Surrogate-model predictions

formula & symmetry & system & functional & result \\
\hline
beta-Ga2O3 & - & As on O's site next to Si on O's site & ML-predicted HSE06 & E_B (neutral) 1.68 eV \\
bulk hexagonal BN & - & Si replacing a B atom beside a P atom occupying a N site & ML-predicted HSE06 & charge-neutral pair binding energy 0.5 eV \\
2H-AlN & - & first-neighbour pair formed by the Ge_Al substitutional defect and La at a site normally held by Al & estimated HSE06 & association energy for Ge_Al(-1) + La_Al(0) → Ge_Al–La_Al(-1) 0.45 eV \\
zinc-blende SiGe & - & first-neighbour pair formed by substitutional Be on the Ge site and Li at an interstitial site, an ordered alloy & ML-estimated HSE06 & binding energy (positive if they attract) (Be_Ge(-2) + Li_i(+1) → Be_Ge–Li_i(-1)) 0.83 eV \\
InGaZnO4 & P2/m & Mg on Ga's site next to Na on Ga's site, an ordered alloy & surrogate HSE06 & complex binding energy for total charge +1 0.7 eV \\
germanium & - & vacancy of Ge next to interstitial N & ML-estimated HSE06 & binding energy (positive if they attract) (v_Ge(-1) + N_i(0) → v_Ge–N_i(-1)) 2.28 eV \\
zinc-blende ZnSe & F-43m & interstitial Li beside a Br atom occupying a Se site & estimated HSE06 & binding energy of the neutral pair -0.19 eV \\
anatase TiO2 & - & P occupying one O site immediately neighbouring Na substituting for Ti & ML-estimated HSE06 & binding energy (positive if they attract) (Na_Ti(-3) + P_O(+7) → Na_Ti–P_O(+4)) 3.05 eV \\
4H-SiC & - & As on Si's site next to Te on Si's site & ML-predicted HSE06 & binding energy (positive if they attract) (As_Si(+1) + Te_Si(+1) → As_Si–Te_Si(+2)) -0.38 eV \\
silicon & - & Cl in place of one Si atom next to a Co atom at an interstitial site & ML-predicted HSE06 & fixed-charge binding energy for Cl_Si(+1) + Co_i(+1) → Cl_Si–Co_i(+2) 0.44 eV \\
wurtzite GaN & P63mc & Ge on the Ga sublattice and Ta at a site normally held by Ga on neighbouring sites & ML-predicted HSE06 & binding energy, neutral complex from neutral partners 0.08 eV \\
m-HfO2 & - & Cu_i interstitial paired with an extra, interstitial Fe atom & surrogate HSE06 & binding energy for E_F pinned at the conduction band's bottom 0.4 eV \\
cuprite Cu2O & - & substitutional carbon on the oxygen sublattice next to substitutional indium on the copper sublattice & ML-estimated HSE06 & binding energy (positive if they attract) (between neutral defects) 1.52 eV \\
orthorhombic Si2N2O & - & single N vacancy in the first coordination shell of the H_i defect & estimated HSE06 & energy released by the reaction v_N(-1) + H_i(-1) → v_N–H_i(-2) 0.38 eV \\
β-Si3N4 & P63/m & Sn on Si's site next to interstitial K & ML-predicted HSE06 & E_B (neutral) 1.3 eV \\
hafnon (HfSiO4) & - & Zr on Hf's site next to a vacancy of O & ML-predicted HSE06 & binding energy (positive if they attract) (Zr_Hf(-1) + v_O(-1) → Zr_Hf–v_O(-2)) 0.62 eV \\